At the ML-DFT-r2SCAN level, B solute in Au at 600 K shows a free energy of grain boundary segregation of -0.24 eV.

At the ML-DFT-r2SCAN level, S solute in Ta at 700 K shows a free energy of grain boundary segregation of -2.32 eV.

According to ML-DFT-r2SCAN, Ca-doped hcp-Co at 550 K has a free energy of grain boundary segregation of -1.38 eV.

At the ML-DFT-r2SCAN level, F solute in Ti at 850 K shows a free energy of grain boundary segregation of -0.15 eV.

According to ML-DFT-r2SCAN, Te solute in Cu at 800 K has a free energy of grain boundary segregation of -0.92 eV.

According to ML-DFT-r2SCAN, As solute in Cu at 800 K has a free energy of grain boundary segregation of -0.58 eV.

According to ML-DFT-r2SCAN, B solute in Co at 850 K has a free energy of grain boundary segregation of -1.42 eV.

According to ML-DFT-r2SCAN, Sr solute in Ag at 500 K has a free energy of grain boundary segregation of -0.94 eV.

According to ML-DFT-r2SCAN, Te-doped hcp-Co at 450 K has a free energy of grain boundary segregation of -0.79 eV.

According to ML-DFT-r2SCAN, Sb solute in Ni at 900 K has a free energy of grain boundary segregation of -0.72 eV.

At the ML-DFT-r2SCAN level, F solute in Ta at 650 K shows a free energy of grain boundary segregation of -1.42 eV.

According to ML-DFT-r2SCAN, Ta in W at 600 K has a free energy of grain boundary segregation of -0.22 eV.